Zr3AlMo2 (space group P6/mmm), (10-11) surface | an ML model of the study of adsorption in HSE06 (starting from r2SCAN's structures) | adsorption energy of O by HSE06 -2.83 eV
PdCd3 intermetallic (space group #194) | ML-r²SCAN | bulk modulus 94 GPa
AuAl2/BAs(001) | ML-r2SCAN with HSE06 band edges (remark: this method failed a lab check) | electron barrier 1.34 eV
Ti4Hf8SrH6N18 (space group #99) | ML-r²SCAN | bulk modulus 135 GPa
In0.8125Ga0.1875As0.5625P0.4375/InP heterojunction, pseudomorphic on InP(110) | ML-HSE06 + SOC (remark: this method failed a lab check) | electron barrier from the first layer into the second 0.20 eV
MnCaTe2O6 (space group #15) | ML-r2SCAN+U | mean linear thermal expansion at 300 K 10.7 ppm/K
BaZn2Ga6 intermetallic (space group #123) | ML-r2SCAN, quasi-harmonic to first order | mean linear thermal expansion at 300 K by r2SCAN 21.9 10⁻⁶/K
Ni4GeB (space group #62), (100) facet | ML-RPBE | adsorption energy of N by RPBE 0.27 eV
Rb2Nb2Te5 (space group P4/mmm) | ML-r2SCAN+U | estimated band gap 0.00 eV
CuBSe2 (space group Pna21), Cu vacancy | ML-r2SCAN with HSE06 band edges (remark: further charges may be stable) | transition level above valence band (0/-1) 0.07 eV
MnCuTeO6 (space group #5), pair of Cu_Mn and Mn_Cu antisite defects, charge: 0 | ML-r2SCAN+U | energy to exchange two nearby atoms 0.38 eV
Si8BC6N (space group P-42m), (001) surface | ML-r²SCAN | surface energy 2.55 J/m2
CoTl2DyC2O10 (space group #1) | ML-r²SCAN | bulk modulus 110 GPa
Ba2SrTaO6 (space group P21/m) | ML-HSE | estimated band gap 0.00 eV
Hg0.6875Zn0.3125Se/In0.5Al0.5As heterojunction, pseudomorphic on InP(001) | ML-HSE06 + SOC (remark: this method failed a lab check) | hole barrier from the first layer into the second -0.01 eV
amorphous SiO2/HfO2 with an oxide layer of 75% Sn and 25% W | ML-r²SCAN (remark: a learned potential made the glass; this method failed a lab check; the HfO2 is largely crystalline) | threshold shift -0.129 V